Estimates for ideal, clean interfaces

At the ML-r²SCAN+rVV10 level, Fm-3m CaF2(111) on an Immm K2PtS2(011) substrate shows an interface separation energy of 0.39 J/m2.

According to ML-r²SCAN+rVV10, P63/mmc Nb2AlC(10-10) on Fm-3m LiH(100) (remark: this method failed a lab check: work of separation) has an interface separation energy of 0.78 J/m2.

At the ML-r²SCAN+rVV10 level, P6/mmm La10Si8O3(10-10) on P4/mmm NbIr(101) shows an interface separation energy of 3.05 J/m2.

According to ML-r²SCAN+rVV10, P4/mmm FePt(001) on a P63/mmc YCuO2(11-20) substrate (remark: this method failed a lab check: work of separation) has an interface separation energy of 1.6 J/m2.

At the ML-r²SCAN+rVV10 level, P42/mnm MgF2(110) on a Fm-3m Rb2PtCl6(100) substrate shows an interface separation energy of 0.18 J/m2.

According to ML-r²SCAN+rVV10, Pnma Ca2Ge(100) on P63mc AlN(10-10) has an interface separation energy of 1.67 J/m2.

At the ML-r²SCAN+rVV10 level, Pm-3m TbMg(100) on a P63/mmc Pr(0001) substrate shows an interface separation energy of 1.94 J/m2.

At the ML-r²SCAN+rVV10 level, P63/mmc ScTe(10-13) on a P63/mmc SrIn2P2(0001) substrate (remark: this method failed a lab check: work of separation) shows an interface separation energy of 1.69 J/m2.

According to ML-r²SCAN+rVV10, I-4 Ti3Ge(101) on an I41md NbP(101) substrate has an interface separation energy of 3.87 J/m2.

At the ML-r²SCAN+rVV10 level, Pnma PtSi(011) on Pnma CaH2(001) (remark: this method failed a lab check: work of separation) shows an interface separation energy of 1.66 J/m2.

According to ML-r²SCAN+rVV10, a La(111)/Nb2C(01−12) stack (remark: this method has passed no lab check, and failed one on pairs that react) has a work of interfacial separation per unit area of 2.75 J/m2.

At the ML-r²SCAN+rVV10 level, P4/nmm HfSiS(001) on an I4/mcm BaTe2(101) substrate (remark: this method failed a lab check: work of separation) shows an interface separation energy of 0.38 J/m2.

According to ML-r²SCAN+rVV10, P63/mmc AlTi4N3(0001) on a Cmc21 Cs2S3(110) substrate (remark: this method failed a lab check: work of separation) has an interface separation energy of 1.47 J/m2.

At the ML-r²SCAN+rVV10 level, Fm-3m Co2FeAl(111) on a Fm-3m CeO2(111) substrate (remark: this method failed a lab check: work of separation) shows an interface separation energy of 2.9 J/m2.

According to ML-r²SCAN+rVV10, Im-3m W(110) on a P-3m1 PtTe2(0001) substrate has an interface separation energy of 2.07 J/m2.

According to ML-r²SCAN+rVV10, Fm-3m Rh(110) on a Fm-3m PtSn2(110) substrate has an interface separation energy of 3.35 J/m2.

According to ML-r²SCAN+rVV10, P42/mnm IrO2(101) on an I4/mcm CoSn2(110) substrate has an interface separation energy of 2.39 J/m2.

At the ML-r²SCAN+rVV10 level, Pm-3m ThRh3(100) on an I4/mmm NbGa3(001) substrate shows an interface separation energy of 4.49 J/m2.

At the ML-r²SCAN+rVV10 level, P63/mmc Nb4AlC3(0001) on a R-3m Sr3V2O8(0001) substrate (remark: this method failed a lab check: work of separation) shows an interface separation energy of 0.99 J/m2.

According to ML-r²SCAN+rVV10, Pm-3m TmAu(110) on a C2/m CuAl(10-1) substrate has an interface separation energy of 2.49 J/m2.

According to ML-r²SCAN+rVV10, Pm-3m ThRh3(100) on a Cmcm YSi(010) substrate has an interface separation energy of 3.74 J/m2.

At the ML-r²SCAN+rVV10 level, Im-3m Nb(110) on an I4/mcm Cr5B3(101) substrate shows an interface separation energy of 5.47 J/m2.

According to ML-r²SCAN+rVV10, Fm-3m PtIn2(110) on a P-3m1 Hf2N2S(0001) substrate (remark: this method failed a lab check: work of separation) has an interface separation energy of 0.95 J/m2.

At the ML-r²SCAN+rVV10 level, Fm-3m Co2FeAl(111) on a F-43m GaAs(111)B substrate (remark: this method failed a lab check: work of separation) shows an interface separation energy of 3.28 J/m2.